Surrogate-model predictions for real and hypothetical materials.

When P63mc CdSe(10-10) on Pnma BaCeO3(010) is calculated with ML-r²SCAN+rVV10 with HSE06 band edges, the valence band step from the substrate to the film is 1.1 eV.